formula, space group, theory, bulk over shear modulus
TiRuIrAl, F-43m, ML-DFT (r2SCAN), 1.68
C12H8I2CrN4S2, P-1, ML-r2SCAN+rVV10, 2.24
nickel iron oxide NiFeO2, C2/m, ML-r2SCAN+U, 2.50
intermetallic ScTi2Al5, Pm, ML-DFT (r2SCAN), 1.37
intermetallic Ti3AgIn5, P-62m, ML-DFT (r2SCAN), 2.33
Mg4 S1 Te3, P2/c, ML-r2SCAN+rVV10, 1.69
Nb5In3Mo6N7, P63/mmc, ML-DFT (r2SCAN), 1.97
intermetallic SrAuGa5, R3m, ML-DFT (r2SCAN), 3.22